Learned estimates of DFT results for known or invented materials (not simulated directly)

ML-DFT-r2SCAN gives CaYMn4Co2B2 in Pm a plasma frequency of 1.66 eV. ML-r2SCAN+D4 predicts that a (102̄) slab of KBiP₂S₆ in #4 has a surface energy σ of 0.22 J/m2. ML-HSE06 + SOC gives the MgS/Al<sub>0.5</sub>Ga<sub>0.5</sub>As<sub>0.5</sub>P<sub>0.5</sub> heterojunction grown on GaAs(001) (remark: this method failed a lab check) a ΔE<sub>v</sub> (MgS relative to Al<sub>0.5</sub>Ga<sub>0.5</sub>As<sub>0.5</sub>P<sub>0.5</sub>) of -2.19 eV. ML-DFT-r2SCAN gives the Ag host with Na solute at T = 800 K a free energy change per solute atom on segregation from the bulk to grain boundaries of -0.24 eV. ML-r2SCAN+rVV10 gives triclinic Cs<sub>2</sub>Tb<sub>3</sub>Al<sub>2</sub>Tl<sub>3</sub>Te<sub>18</sub> in No. 2 a m<sub>e</sub>* of 0.63 m_0. ML-DFT-r2SCAN gives trigonal MgAg<sub>2</sub>ZnAl in No. 156 a rigidity modulus of 36.2 GPa. ML-DFT-r2SCAN gives trigonal beryllium silicon nitride (BeSiN<sub>2</sub>) in No. 156 a rigidity modulus of 179 GPa. ML-DFT-r2SCAN predicts that monoclinic Tl<sub>2</sub>Ge<sub>2</sub>S<sub>5</sub> in No. 15 has an E<sub>f</sub> of -0.50 eV atom⁻¹.